# Predictions of a model fitted to DFT for real and hypothetical materials (not simulated directly)

| compound | symmetry | functional | result |
|---|---|---|---|
| BaCdGa4O8 | Imm2 | ML-DFT (r2SCAN) | predicted Eg (direct) 3.09 eV |
| hexagonal TaSi2(0001) grown on monoclinic CuAl(10-1), lattice match 2 | - | ML-r2SCAN+rVV10 | CPD -0.14 eV |
| Ca3Y2N4 | Pnnm | ML-r2SCAN+SOC | spin-splitting coefficient αVB 0.0000 eV Å |
| Sr2GeO2S2 | Ama2 | ML-DFT (r2SCAN) | magnetic moment per atom 0.000 μB/atom |
| MgGe2F6 | C2/c | ML-r2SCAN+U+rVV10 | predicted Eg (direct) 4.78 eV |
| MgIn4P2 | Cmmm | ML-r2SCAN+rVV10 | θD 195 K |
| Ti4RhPd | Cmmm | ML-DFT (r2SCAN) | lowest bulk plasmon energy 10.9 eV |
| Zr4MnC4 | I4/m | ML-r2SCAN+rVV10 | total DOS at the Fermi energy 0.296 per eV per atom |